Estimated by a model fitted to DFT

compound; space group; system; functional; result
β-Ga2O3; -; In on Ga's site next to Li on Ga's site; surrogate HSE06; binding energy (positive if they attract) (In_Ga(0) + Li_Ga(0) → In_Ga–Li_Ga(0)) 0.08 eV
rutile TiO2; -; B on Ti's site next to a vacancy of Ti; ML-HSE06; binding energy (positive if they attract) (Fermi level at mid-gap) 0.23 eV
hexagonal GaN; -; Re-on-Ga substitution directly beside Te occupying one N site; estimated HSE06; binding energy (attraction positive) for Re_Ga(+1) + Te_N(+1) → Re_Ga–Te_N(+2) -0.11 eV
rhombohedral LaAlO3; -; nearest-neighbour configuration of the Sn-on-Al substitution and the K_La substitutional defect; surrogate HSE06; pair binding energy (K_La(0) + Sn_Al(+1) → K_La–Sn_Al(+1)) 0.06 eV
α-Al2O3; -; nearest-neighbour pair of Sn on the Al sublattice and P at a site normally held by O; ML-predicted HSE06; binding energy (positive if they attract) (P_O(+2) + Sn_Al(+1) → P_O–Sn_Al(+3)) -0.3 eV
rutile SnO2; -; single Si atom replacing Sn in the first coordination shell of Ta occupying one Sn site; estimated HSE06; energy released by the reaction Si_Sn(+1) + Ta_Sn(+1) → Si_Sn–Ta_Sn(+2) -0.07 eV
bulk hexagonal BN; -; Fe on B's site next to interstitial Cl; ML-estimated HSE06; stabilization energy of the pair in Fe_B(-1) + Cl_i(+1) → Fe_B–Cl_i(0) 2.6 eV
bixbyite In2O3; -; Te on O's site next to interstitial Li; ML-HSE06; binding energy of the neutral pair 0.24 eV
β-Si3N4; -; Sc_Si substitutional defect directly beside O at a site normally held by N; ML-HSE06; binding energy evaluated at mid-gap 1.61 eV
diamond cubic Si; Fd-3m; interstitial F next to interstitial H; surrogate HSE06; charge-neutral pair binding energy 2.07 eV
HfZrO4; Pc; B in place of one Zr atom next to substitutional In on the Zr sublattice, an ordered alloy; ML-predicted HSE06; pair binding energy for a Fermi level at the host's own trapped hole's level 0.85 eV
monoclinic HfO2; P21/c; In_Hf-Cr_i pair; surrogate HSE06; charge-conserving binding energy for In_Hf(-1) + Cr_i(-2) → In_Hf–Cr_i(-3) 0.07 eV
germanium; -; P on Ge's site next to interstitial Co; ML-predicted HSE06; binding energy when E_F lies at the valence band's top -0.37 eV
rock-salt MgO; -; nearest-neighbour configuration of N at an interstitial site and an extra H atom between lattice sites; surrogate HSE06; neutral binding energy 4.55 eV
bulk 2H-WSe2; -; Lu_W substitutional defect as a nearest neighbour of the Na_W substitutional defect; ML-estimated HSE06; binding energy associated with Lu_W(-1) + Na_W(0) → Lu_W–Na_W(-1) 1.31 eV
monoclinic ZrO2; P21/c; vacant Zr site next to an extra, interstitial Na atom; surrogate HSE06; association energy for v_Zr(-4) + Na_i(+1) → v_Zr–Na_i(-3) 3.02 eV
Si2N2O; Cmc21; N vacancy with a single Cr interstitial as its nearest neighbour; ML-HSE06; energy gain upon v_N(-1) + Cr_i(-1) → v_N–Cr_i(-2) 2.35 eV
bulk 2H-WS2; -; nearest-neighbour configuration of the Nb-on-W substitution and Nb on the W sublattice; ML-estimated HSE06; complex binding energy with E_F at the valence band's top -0.63 eV
hexagonal La2O3; -; substitutional nitrogen on the oxygen sublattice paired with an extra, interstitial iron atom; ML-HSE06; binding energy for all-neutral constituents 1.74 eV
rutile GeO2; -; complex of lanthanum on the germanium site and a nickel interstitial; ML-estimated HSE06; binding energy (positive if they attract) (La_Ge(-1) + Ni_i(0) → La_Ge–Ni_i(-1)) 0.41 eV
α-quartz SiO2; -; Fe_Si-Li_i complex; ML-HSE06; charge-neutral pair binding energy 6.53 eV
zinc-blende GaSb; -; nearest-neighbour pair of the O_Sb substitutional defect and N substituting for Sb; ML-estimated HSE06; binding energy for E_F pinned at the conduction band's bottom 0.4 eV
In0.5Ga0.5As, with In and Ga in alternate (001) planes (the real alloy is mostly random); -; one K atom in place of a host In atom adjacent to an empty As lattice site; ML-HSE06; binding energy associated with K_In(0) + v_As(+1) → K_In–v_As(+1) 1.2 eV
tetragonal SrTiO3; -; B at a site normally held by Ti and one Cr atom in an interstitial position side by side; surrogate HSE06; binding energy (positive if they attract) (B_Ti(-1) + Cr_i(+1) → B_Ti–Cr_i(0)) 0.78 eV